- CuAu(101) bonded to MgTiO3(0001) (ilmenite structure): ML-r2SCAN+rVV10 with HSE06 band edges electron barrier height 2.48 eV
- amorphous CaO on 4H-SiC: ML-r2SCAN with hybrid band edges (remark: a learned potential made the glass; this method failed a lab check) conduction-band offset ΔEc (CaO relative to 4H-SiC) -0.60 eV
- monolayer h-BN supported on Cd(10-10): ML-r2SCAN+rVV10 with HSE06 band edges (remark: this method failed a lab check) electron barrier height 2.71 eV
- amorphous Ge0.5Ta0.5O1.37N0.59 on GaN: ML-r2SCAN with hybrid band edges (remark: a learned potential made the glass; this method failed a lab check) conduction-band offset ΔEc (Ge0.5Ta0.5O1.37N0.59 relative to GaN) 0.93 eV
- amorphous Ge19Sb16Ga7Te58: ML-r2SCAN+D3 (remark: a learned potential made the glass) estimated band gap (tail states excluded) 1.00 eV
- Pd6PtZn (#225): ML-r2SCAN K0 190 GPa
- CdRu/SiO2: ML-r2SCAN (remark: a learned potential made the glass) work of separation W_sep without relaxation 0.20 J/m^2
- Y2Cr2FePt13 (#123): ML-r2SCAN K0 209 GPa